{"formula": "Ni2GaO2(BO3)", "sg": "Pbam", "xc": "ML-r²SCAN+U shifted to the HSE06 gap", "Δn (long-wavelength limit)": 0.05}